Properties predicted by machine learning for possibly hypothetical materials (not simulated directly)

Within ML-r²SCAN with HSE06 band edges, Si on H's site in C14H20O5 (P21) (remark: further charges may be stable) is found to have a charge-state transition level (+/0) referenced to the VBM of 2.3 eV.